Q: What does ML-r²SCAN give for amorphous Ga22.8Bi17.2O60 (remark: a learned potential made the glass)?
A: The static dielectric constant ε_0 is 17.8.

Q: What does ML-r²SCAN give for amorphous SiCN:H (40 at.% Si, 29 at.% C, 24 at.% N and 7 at.% H, ρ = 2.497 g/cm³) (remark: a learned potential made the glass)?
A: The static dielectric constant ε_0 is 8.9.

Q: What does ML-r²SCAN give for amorphous Te29As17Se54 (remark: a learned potential made the glass)?
A: The static dielectric constant ε_0 is 17.7.

Task: estimate the ML-r²SCAN result for amorphous Ti21.8Nb6.6La4.6O67 (remark: a learned potential made the glass).
Answer: static dielectric constant ε_0 29.5